Estimated by a model fitted to DFT

bromellite (BeO), pair made of Fe at an interstitial site and K at an interstitial site; estimated HSE06 (remark: shallow levels aren't counted); triple donor level (+3/+2) above Ev: 2.92 eV
zinc-blende SiGe (F-43m), pair made of a N substitutional on Ge and a vanadium substitutional on Ge, modeled as an ordered alloy; surrogate HSE06; pair binding energy (N_Ge× + vanadium_Ge• → (N_Ge–vanadium_Ge)•, > 0 is attractive): 0.29 eV
α-GaN, pair made of an O substitutional on N and Li at an interstitial site; ML-predicted HSE06; pair binding energy (O_N• + Li_i• → (O_N–Li_i)••, > 0 is attractive): -0.55 eV
4H-SiC, pair made of a B substitutional on Si and a F substitutional on C; ML-estimated HSE06; pair binding energy (B_Si′ + F_C•• → (B_Si–F_C)•, > 0 is attractive): 2.53 eV
2H-MoS2 (P63/mmc), pair made of a Mg substitutional on Mo and a Nb substitutional on Mo; ML-HSE06 (remark: shallow levels aren't counted); transition level (-3/-4) above Ev: 1.37 eV
monoclinic ZrO2 (P21/c), N on O's site next to interstitial Fe; ML-estimated HSE06; pair binding energy (Fermi energy at the conduction band edge, > 0 is attractive): 0.02 eV
β-Ga2O3 (C2/m), diffusion of interstitial In, 1+ charge state; ML-predicted r²SCAN; migration barrier: 0.97 eV
tetragonal SrTiO3 (I4/mcm), pair made of a Cd substitutional on Ti and a Zr substitutional on Sr; surrogate HSE06 (remark: shallow levels aren't counted); acceptor level (0/-1) below Ec: 0.09 eV
wurtzite AlN, pair made of a C substitutional on Al and a Mn substitutional on Al; ML-predicted HSE06; pair binding energy (C_Al× + Mn_Al′ → (C_Al–Mn_Al)′, > 0 is attractive): 0.73 eV
beta-Si3N4 (P63/m), As on N's site next to Be on Si's site; ML-estimated HSE06; pair binding energy (As_N•• + Be_Si× → (As_N–Be_Si)••, > 0 is attractive): 4.74 eV
InGaZnO4 (P2/m), Al on In's site next to interstitial Fe, an ordered alloy; estimated HSE06; pair binding energy (Al_In× + Fe_i•• → (Al_In–Fe_i)••, > 0 is attractive): 0.47 eV
corundum Al2O3 (R-3c), diffusion of interstitial Ta, 3+ charge state; estimated r²SCAN; migration barrier: 3.48 eV